# Approximate values from a learned model for possibly hypothetical materials (not simulated directly)

## MnVFO4 (Pmn21), (100) surface
an ML model of the study of adsorption in HSE06 (starting from r²SCAN's structures) results
energy of adsorption of OH from the Heyd–Scuseria–Ernzerhof (HSE06) functional: 1.56 eV

## Fe6AlSn (P-4), (1 0 1) facet
ML-RPBE results
adsorption energy of OH calculated with the RPBE functional: -0.63 eV